At the ML-r²SCAN level, ScPPdPt2 (space group I4/mmm) shows a predicted band-gap energy of 0.00 eV. At the ML-r²SCAN level, the a-SiO2/a-HfO2 interface with Mo–Dy oxide interlayer (cation ratio 75:25) (remark: a learned potential made the glass; this method failed a lab check; the HfO2 is largely crystalline) shows a shift in threshold voltage of -0.240 V. At the ML-r2SCAN+rVV10 with HSE06 band edges level, the interface between rhodium(111) and corundum-structured indium oxide (11−20) shows an n-type Schottky barrier of -0.15 eV. According to ML-r2SCAN+rVV10 with HSE06 band edges, Pnma calcium stannate (001) contacted by P6_3/mmc Pt2Si3(0001) (remark: this method failed a lab check) has an n-type Schottky barrier of 0.47 eV.